Surrogate-model predictions (not simulated directly).

At the ML-hybrid DFT (HSE06) level, V4ZnC2Sb in P-6m2 shows a predicted energy gap of 0.00 eV. According to ML-hybrid DFT (HSE06), C18H18In4 in P21/c has a predicted energy gap of 3.26 eV. According to ML-hybrid DFT (HSE06), Hg3ScS4 in Cmmm has a predicted energy gap of 0.00 eV. At the ML-hybrid DFT (HSE06) level, Y12MgCo5 in Immm shows a predicted energy gap of 0.00 eV. According to ML-hybrid DFT (HSE06), CsGaP2 in C222 has a predicted energy gap of 1.82 eV. At the ML-hybrid DFT (HSE06) level, Cs3AcPu2Se6 in P212121 shows a predicted energy gap of 2.34 eV. According to ML-hybrid DFT (HSE06), Li2Mn3I8 in R-3m has a predicted energy gap of 3.54 eV. At the ML-DD-r2SCANH with spin-orbit coupling level, PtTe7Se32 in P1 shows a predicted energy gap of 1.15 eV. According to ML-hybrid DFT (HSE06), Cs3Ba3As11Se12S6 in P-1 has a predicted energy gap of 2.11 eV. According to ML-hybrid DFT (HSE06), MgZrCuSeS2 in P21/m has a predicted energy gap of 0.00 eV. At the ML-hybrid DFT (HSE06) level, Pd3Y2Zn in Cmmm shows a predicted energy gap of 0.00 eV. According to ML-G0W0 with spin-orbit coupling, CdC2O2N2H6I2 in P-1 has a predicted energy gap of 5.28 eV. According to ML-hybrid DFT (HSE06), Ba8GeN2 in C2/m has a predicted energy gap of 0.00 eV. At the ML-DD-RSH-CAM with spin-orbit coupling level, Mn2Ga6NiSe3S9 in P1 shows a predicted energy gap of 2.93 eV. At the ML-hybrid DFT (HSE06) level, Ba3Na4SrY4Se12 in Pmc21 shows a predicted energy gap of 2.54 eV. At the ML-hybrid DFT (HSE06) level, Ga2SiN3 in I-4m2 shows a predicted energy gap of 2.11 eV.